| crystal | space group | case | method | remark | result |
|---|---|---|---|---|---|
| Na3ScV2O8 | Pnnm | carbon incorporated on the oxygen sublattice | ML-r2SCAN with HSE06 band edges | further charges may be stable | (0/-1) charge transition level above the VBM 3.40 eV |
| Mg3Ga3Ag5Ir | I-4m2 | - | ML-r²SCAN | - | intrinsic resistivity at 300 K 12.1 μΩ·cm |
| B5As3S3 | Cc | - | ML-r2SCAN+rVV10 | - | estimated bandgap energy 1.48 eV |
| InAs(P2O7)2 | P1 | In and As on each other's sites, charge: 0 | ML-r²SCAN | - | ΔE for site exchange of a nearby atom pair 0.82 eV |
| paratellurite-structured TeO2(100)–Cu3Au(111) interface | - | - | ML-r2SCAN+rVV10 with HSE06 band edges | - | Ec − EF at the interface 1.79 eV |
| Ta(Cd) alloy at 600 K | - | - | ML-r²SCAN | - | GB segregation free energy -0.42 eV |
| W3Mn(331) | Fm-3m | - | ML-r²SCAN | - | surface energy 3.16 J m⁻² |
| Ba3Te2S | P-3m1 | - | ML-r2SCAN+rVV10 | without LO-TO splitting | maximum zone-center phonon frequency (no LO-TO splitting) 185 1/cm |
| Ca5As2OTe | Cmc21 | - | ML-r²SCAN | - | bulk modulus B0 45.0 GPa |
| amorphous Ge16Si15Te43Se26 | - | - | an ML model of a learned potential | - | density 4.39 g/cm3 |
| Hf-ended orthorhombic perovskite-structured SrHfO3(010)–Cr(110) interface | - | - | ML-r2SCAN+rVV10 | this method failed a lab check | work of separation W_sep 1.75 J m⁻² |
| Zn6FeRu5 | Immm | - | ML-r²SCAN | - | estimated bandgap energy 0.00 eV |